Surrogate-model predictions

With surrogate r2SCAN+rVV10, we obtain for body-centered cubic vanadium(100) deposited on tetragonal PdHg(101) an ideal work of separation (W_sep) of 3.24 J/m².